Estimates from a network trained on simulations for known or invented materials:

crystal, functional, remark, effective work function [eV]
ZrO₂ with a crystalline Nb₃Be metal gate, ML-r²SCAN, a learned potential made the glass; this method failed a lab check, 3.7
ZrO₂ with a WTl metal gate, ML-r²SCAN, a learned potential made the glass; this method failed a lab check, 4.1
Al₂O₃ with a Lu₃Sn metal gate, ML-r²SCAN, a learned potential made the glass; this method failed a lab check, 3.4
SiO₂ with a W₃Ni metal gate, ML-r²SCAN, a learned potential made the glass; this method failed a lab check, 4.2
"HfO₂ with an Al₃La metal gate, interfacial oxygen 7 nm⁻²", ML-r²SCAN, a learned potential made the glass; this method failed a lab check, 3.4
crystalline Pt3Ni on amorphous ZrO2, ML-r²SCAN, a learned potential made the glass; this method failed a lab check, 5.1
"HfO₂ with a largely disordered Ca₃Ni metal gate, interfacial oxygen 4.5 nm⁻²", ML-r²SCAN, a learned potential made the glass; this method failed a lab check, 3.4
SiO₂ with a largely disordered Tl₃Zr metal gate, ML-r²SCAN, a learned potential made the glass; this method failed a lab check, 3.8
HfO₂ with a SnTa metal gate, ML-r²SCAN, a learned potential made the glass; this method failed a lab check, 4.4
ZrO₂ with a SnAl metal gate, ML-r²SCAN, a learned potential made the glass; this method failed a lab check, 3.7
"Al₂O₃ with a largely disordered AuZr metal gate, interfacial oxygen 2 nm⁻²", ML-r²SCAN, a learned potential made the glass; this method failed a lab check, 3.8
In3Pb on amorphous Al2O3, ML-r²SCAN, a learned potential made the glass; this method failed a lab check, 3.9